Estimated by a model fitted to DFT

ML-r2SCAN+rVV10 predicts that the Li2CeN2 (0001) [P-3m1]/MgO2H2 (0001) [P-3m1] interface has an interfacial work of separation of 0.79 J/m2.

ML-r2SCAN+rVV10 predicts that the PbBr2 (001) [Pnma]/Ga2Te5 (100) [I4/m] interface has an interfacial work of separation of 0.24 J/m2.

ML-r2SCAN+rVV10 predicts that Ce(111) on IrSi(011) (MnP structure) (remark: this method has passed no lab check, and failed one on pairs that react) has an interfacial work of separation of 3.7 J/m2.

ML-r2SCAN+rVV10 predicts that the LaCu2 (10-11) [P6/mmm]/ScPt (110) [Pm-3m] interface has an interfacial work of separation of 2.16 J/m2.

ML-r2SCAN+rVV10 gives Fm-3m Cu(100) on I-4 Cu2ZnSnS4(001) (remark: this method failed a lab check: work of separation) an interfacial work of separation of 1.6 J/m2.

ML-r2SCAN+rVV10 predicts that the PtAl (100) [P2_13]/CrB4 (101) [Pnnm] interface has an interfacial work of separation of 2.71 J/m2.

ML-r2SCAN+rVV10 gives the LaCuOS (001) [P4/nmm]/CuGaSe2 (110) [I-42d] interface an interfacial work of separation of 0.88 J/m2.

ML-r2SCAN+rVV10 predicts that the VNi3 (001) [I4/mmm]/ScAl3C3 (10-10) [P6_3/mmc] interface (remark: this method failed a lab check: work of separation) has an interfacial work of separation of 2.26 J/m2.

ML-r2SCAN+rVV10 gives the YGe (010) [Cmcm]/ZrGe2 (010) [Cmcm] interface an interfacial work of separation of 2.56 J/m2.

ML-r2SCAN+rVV10 gives P-62m Pd2Ge(10-10) on Pm-3m Ca3BiN(110) (remark: this method failed a lab check: work of separation) an interfacial work of separation of 1.63 J/m2.

ML-r2SCAN+rVV10 predicts that P6/mmm LaGa2(0001) on P-6m2 NbN(10-10) has an interfacial work of separation of 2.88 J/m2.

ML-r2SCAN+rVV10 predicts that Fm-3m YP(100) on R-3c PrAlO3(01-12) (remark: this method failed a lab check: work of separation) has an interfacial work of separation of 0.87 J/m2.

ML-r2SCAN+rVV10 gives F-43m ZnTe(110) on Pnnm RuAs2(101) an interfacial work of separation of 0.96 J/m2.

ML-r2SCAN+rVV10 predicts that the NdOBr (001) [P4/nmm]/SrCaSi (001) [Pnma] interface has an interfacial work of separation of 0.45 J/m2.

ML-r2SCAN+rVV10 gives the MoSi2 (110) [I4/mmm]/HfB12 (111) [Fm-3m] interface an interfacial work of separation of 4.3 J/m2.

ML-r2SCAN+rVV10 gives the Nb3Ge (110) [Pm-3n]/Mg3Nb6O11 (11-20) [P-3m1] interface (remark: this method failed a lab check: work of separation) an interfacial work of separation of 2.89 J/m2.

ML-r2SCAN+rVV10 predicts that the SrRuO3 (010) [Pnma]/BeTe (100) [F-43m] interface (remark: this method failed a lab check: work of separation) has an interfacial work of separation of 2.52 J/m2.

ML-r2SCAN+rVV10 gives the W5Si3 (101) [I4/mcm]/CdO (100) [Fm-3m] interface (remark: this method failed a lab check: work of separation) an interfacial work of separation of 2.28 J/m2.

ML-r2SCAN+rVV10 gives the NiAs (10-10) [P6_3/mmc]/Pd7Se4 (010) [P2_12_12] interface an interfacial work of separation of 1.86 J/m2.

ML-r2SCAN+rVV10 gives the C (111) [Fd-3m]/AlP (111)A [F-43m] interface an interfacial work of separation of 3.38 J/m2.

ML-r2SCAN+rVV10 gives Fm-3m Rb2S(110) on Cmc21 Bi2SiO5(100) an interfacial work of separation of 0.85 J/m2.

ML-r2SCAN+rVV10 predicts that P4/mmm CoPt(001) on Cmc21 HfGeTe4(010) (remark: this method failed a lab check: work of separation) has an interfacial work of separation of 2.06 J/m2.

ML-r2SCAN+rVV10 gives Fd-3m Bi2Ir2O7(100) on R-3 BaSnF6(01-12) (remark: this method failed a lab check: work of separation) an interfacial work of separation of 0.51 J/m2.

ML-r2SCAN+rVV10 gives P2/c GdTaO4(001) on P4/nmm WO3(001) an interfacial work of separation of 0.84 J/m2.

ML-r2SCAN+rVV10 predicts that the Ag (111) [Fm-3m]/MoSe2 (0001) [P6_3/mmc] interface (remark: this method failed a lab check: work of separation) has an interfacial work of separation of 0.78 J/m2.

ML-r2SCAN+rVV10 predicts that the LaNi2 (110) [Fd-3m]/SnSe (100) [Pnma] interface (remark: this method failed a lab check: work of separation) has an interfacial work of separation of 1.61 J/m2.

ML-r2SCAN+rVV10 gives NiAl (110)/W5Si3 (101) (W5Si3 type) (remark: this method has passed no lab check, and failed one on pairs that react) an interfacial work of separation of 3.45 J/m2.

ML-r2SCAN+rVV10 gives the LaAlO3 (11-20) [R-3c]/La2Hf2O7 (110) [Fd-3m] interface an interfacial work of separation of 0.88 J/m2.

ML-r2SCAN+rVV10 predicts that Pm-3m NbO(100) on Pm-3m LuMg(100) has an interfacial work of separation of 2.63 J/m2.

ML-r2SCAN+rVV10 gives the AuSn4 (110) [Ccce]/MgBr2 (0001) [P-3m1] interface (remark: this method failed a lab check: work of separation) an interfacial work of separation of 0.19 J/m2.

ML-r2SCAN+rVV10 gives the CaTi2O4 (010) [Cmcm]/TaP (101) [I4_1md] interface an interfacial work of separation of 2.01 J/m2.

ML-r2SCAN+rVV10 predicts that the Al (111) [Fm-3m]/LaSeF (10-10) [P6_3/mmc] interface (remark: this method failed a lab check: work of separation) has an interfacial work of separation of 0.45 J/m2.